Estimates, from a fitted model

For each compound: ML-estimated band gap [electron-volts]; ML-estimated incompressibility [GPa]; ML-estimated melting temperature T_m [K]; ML-estimated Debye temperature Θ_D [K]
CuO0.99Cl0.01 1.46 110 1500 327
ScPdSb0.95Sn0.05 0.24 100 1700 319
Ni2Ge0.25C0.75O4 3.90 160 1600 563
Al2Tl2Te3Se 1.34 24 1100 155
CdSbO3 2.73 130 1400 361
HfGeS4 (space group Cmc21) 2.22 38 1400 256
SrSb2HF13 6.52 20 580 222
SnAgKS3 2.21 24 900 186